ML-DFT (r2SCAN) predicts that a Mg/Ga2AsP(001) Schottky contact has a specific interface energy γi of -0.12 J/m2. ML-DFT (r2SCAN) gives a Nb3Ga2/CdS(10-10) Schottky contact a specific interface energy γi of 0.54 J/m2. ML-DFT (r2SCAN) gives Hf3Si2 on BP(110) a specific interface energy γi of 1.29 J/m2. ML-DFT (r2SCAN) predicts that a NbNi3/H-terminated diamond(111) Schottky contact has a specific interface energy γi of 1.29 J/m2. ML-DFT (r2SCAN) gives a NiSi2/AlGaSb2(001) Schottky contact a specific interface energy γi of 0.81 J/m2. ML-DFT (r2SCAN) gives an Os/InGaAs2(001) Schottky contact a specific interface energy γi of 1.84 J/m2. ML-DFT (r2SCAN) gives an ErSb/Si(001) Schottky contact, with segregated Te a specific interface energy γi of 0.94 J/m2. ML-DFT (r2SCAN) predicts that a Ti2AlC/4H-SiC(000-1) Schottky contact has a specific interface energy γi of -1.09 J/m2. ML-DFT (r2SCAN) predicts that a ReB2/Si(111) Schottky contact, with segregated Sn has a specific interface energy γi of 2.13 J/m2. ML-DFT (r2SCAN) gives a Zr2Ag/InAlAs2(110) Schottky contact a specific interface energy γi of -0.63 J/m2. ML-DFT (r2SCAN) gives TiAl on β-Ga2O3(100) a specific interface energy γi of -2.93 J/m2. ML-DFT (r2SCAN) gives a VPd2/GaP(110) Schottky contact a specific interface energy γi of 0.27 J/m2. ML-DFT (r2SCAN) predicts that a Ni3Ge/InGaAs2(001) Schottky contact has a specific interface energy γi of 1.04 J/m2. ML-DFT (r2SCAN) predicts that an Ag3Sb/AlGaN2(000-1) Schottky contact has a specific interface energy γi of 1.88 J/m2. ML-DFT (r2SCAN) gives a CoGa/InAlP2(110) Schottky contact a specific interface energy γi of 0.87 J/m2. ML-DFT (r2SCAN) predicts that an Er/InAs(001) Schottky contact has a specific interface energy γi of -3.15 J/m2. ML-DFT (r2SCAN) predicts that a ZrGa2/AlAs(110) Schottky contact has a specific interface energy γi of 0.94 J/m2. ML-DFT (r2SCAN) gives an YNi3/Ge(001) Schottky contact a specific interface energy γi of -0.33 J/m2. ML-DFT (r2SCAN) gives a K/6H-SiC(000-1) Schottky contact a specific interface energy γi of 2.20 J/m2. ML-DFT (r2SCAN) gives a Co/AlGaAs2(001) Schottky contact a specific interface energy γi of 1.97 J/m2. ML-DFT (r2SCAN) predicts that a MoSi2/Ga2AsP(110) Schottky contact has a specific interface energy γi of 1.85 J/m2. ML-DFT (r2SCAN) gives a ZrZn2/ZnS(001) Schottky contact a specific interface energy γi of 0.06 J/m2. ML-DFT (r2SCAN) gives an Y5Ge3/GaAs(001) Schottky contact a specific interface energy γi of -0.92 J/m2. ML-DFT (r2SCAN) gives a Ta3Au/Si(001) Schottky contact, with segregated Se a specific interface energy γi of 0.67 J/m2.